a-In0.57Al0.24Sn0.19O1.595 by ML-r2SCAN with HSE06's shift (remark: a learned potential made the glass; this method failed a lab check) => refractive index at 633 nm 2.01
a-BSiHfOxNy (B:Si:Hf = 68:17:15, O:N = 57:43) by ML-r2SCAN with HSE06's shift (remark: a learned potential made the glass; this method failed a lab check) => refractive index at 633 nm 1.80